Properties predicted by machine learning (not simulated directly).

Sc2Ti3B (space group Fmmm) | ML-r²SCAN | smallest intraband plasma frequency: 1.58 eV
MnSrH9 (space group #194) | ML-r2SCAN shifted to the HSE06 gap | ideal solar cell efficiency for a 0.5 μm thick absorber with direct absorption only: 0.0 %